Rough figures, taken from calculations and perturbed at random

A V_{O} center in zircon-type hafnium silicate was studied in approximate HSE06 (remark: some electrons of v_O(-3) may be the host's own), where its (−2/−3) level's depth below the conduction band minimum equals 0.3 eV.